These calculated values have been blurred a little, so none is exact

crystal; case; functional; remark; result
α-Al2O3; empty Al lattice site in the first coordination shell of a single Cl atom replacing O; approximate HSE06; "Cl_O–v_Al(+2) can rearrange into a lower defect; Cl_O–v_Al can rearrange into a lower defect; the host may rearrange around v_Al(+1); v_Al can rearrange into a lower defect"; binding energy of the pair in charge state +2 2.49 eV
β-Ga2O3; S on O's site next to a vacancy of O; approximate HSE06; -; pair binding energy at total charge +4 -0.57 eV